Rough figures, taken from calculations and perturbed at random

According to approximate DFT-HSE06, a lanthanum–chlorine defect pair (La(Zr)–Cl(O)) in monoclinic zirconium dioxide in P2₁/c has a (2+/0) CTL above the VBM of 1.03 eV.